Estimates, from a fitted model

Columns: ML-estimated highest zone-center phonon frequency [cm⁻¹]; ML-estimated bulk modulus [GPa]; ML-estimated enthalpy of formation [eV/atom]; ML-estimated total thermal conductivity [W/(m K)]
ScI3 (scandium iodide) = 250 13.9 -1.40 1.24
Fe3As2H26S8N10 = 2600 19.5 -0.27 1.82
SrNi2S3 (strontium nickel sulfide) = 380 57 -1.06 2.01
Sm2HgO4 (samarium mercury oxide) = 630 113 -2.85 2.38
Sr2CdMoO6 (strontium cadmium molybdenum oxide) = 810 127 -2.49 2.12
ICl3O6F2 = 1100 12.6 -0.27 1.06
YbH3 (ytterbium hydride) = 1500 56 -0.51 5.2
Ca4La2Co4O13 (calcium lanthanum cobalt oxide) = 670 138 -2.55 2.87
Li2Sc2Ti3O10 (lithium scandium titanium oxide) = 820 133 -3.32 2.95
Hf0.99Zr0.01SiO4 = 1000 248 -3.57 11.5
W0.67Mo0.33C (tungsten molybdenum carbide) = 690 388 -0.23 96
Ge0.96Mg0.04 = 320 68 0.00 9.0
Bi3.92In0.08Te3 (bismuth indium telluride) = 130 40.0 -0.17 0.67
Ba2CuSeO6 = 810 75 -2.00 1.93
CaV4P8H3O26 = 1700 66 -2.43 3.35
intermetallic RbAl2Cu = 360 30.3 -0.09 28.8
SmSnF7 (samarium tin fluoride) = 640 39.6 -3.41 2.48
orthorhombic Cd2BN2Cl (space group Pbca, orthorhombic) = 1500 71 -0.62 3.27
PdH2O2 = 2700 60 -0.84 7.3
Y3Sc5O12 = 690 173 -3.95 6.3
PbS2 (lead sulfide) = 470 56 -0.36 1.46
As5RhS2O18 = 1200 36.9 -1.32 3.11
Bi6Sr2Sc4Se9S8 = 300 50.0 -1.16 0.71
VAgAs2Se6 = 340 30.1 -0.30 0.75